All results below come from a machine-learned surrogate that estimates what the named method would give; none is a calculation or measurement. Some random noise has been added.

ML-predicted r2SCAN puts the segregation energy for a single Li interstitial at the buried interface of Pb-covered Si(111) (remark: an idealized interface) at -0.45 eV.
Property: segregation energy (dopant energy at the best interface site minus that inside the semiconductor); system: interstitial Cr at the buried interface of Li (bcc)-covered Ge(111) (remark: an idealized interface); ML-predicted r2SCAN value: -1.30 eV.
Result for the Pd interstitial sitting between the PdGe film and the Si(111) surface (remark: an idealized interface), ML-predicted r2SCAN level, interface segregation energy (referenced to the dopant inside the semiconductor, negative if the best interface site attracts it): -1.3 eV.
For an extra W atom between lattice sites at the boundary between Si(111) and a film of Ni3Sb (relaxed from COD 1537947) (remark: an idealized interface), the interfacial segregation energy at the ML-predicted r2SCAN level of theory is -2.5 eV.
We consider Cu at an interstitial site where Mo meets Si(111) (remark: an idealized interface), for which the ML-predicted r2SCAN energy of segregation (dopant at the optimal interface site minus dopant in the semiconductor) is about -1.2 eV.
Here the dopant segregation energy (best interface site relative to the semiconductor interior, negative if the interface is preferred) for a single Bi atom replacing Si sitting between the Gd film and the Si(001) surface (remark: an idealized interface) is given by ML-predicted r2SCAN as -2.48 eV.
What does ML-predicted r2SCAN give for the bulk-to-interface transfer energy (dopant energy at the best interface site minus that in the semiconductor) of P at a site normally held by Si in the interfacial region of amorphous ScTaO4/Si(001) (remark: an idealized interface; a learned potential made the glass)? -0.7 eV.
Property: segregation energy (dopant energy at the best interface site minus that inside the semiconductor); system: an extra Zr atom between lattice sites at the Si(110) face beneath a layer of Lu (remark: an idealized interface); ML-predicted r2SCAN value: -2.4 eV.
The ML-predicted r2SCAN functional places the segregation energy (energy change on moving the dopant from inside the semiconductor to its most stable interface site) for C substituting for Si at the Ti2Pd3 (relaxed from COD 1522188)/SiGe(110) interface (remark: an idealized interface) at -0.62 eV.
System: one vanadium atom in an interstitial position at the buried interface of ScIr-covered Si(111) (remark: an idealized interface); functional: ML-predicted r2SCAN; best-site segregation energy (interface minus semiconductor interior): -2.2 eV.
Entry for HfH2 on Si(111) with As on a host lattice site at the interface (remark: an idealized interface): ML-predicted r2SCAN best-site segregation energy (interface minus semiconductor interior) = -1.0 eV.
The ML-predicted r2SCAN prediction for the segregation energy (negative when the best interface site is more stable than a site inside the semiconductor) of a single Ag interstitial where Sr5Ge3 meets Si(110) (remark: an idealized interface) is -2.4 eV.
System: Be at a site normally held by Si where Rh meets Si(001) (remark: an idealized interface); functional: ML-predicted r2SCAN; segregation energy (energy change on moving the dopant from inside the semiconductor to its most stable interface site): -1.7 eV.
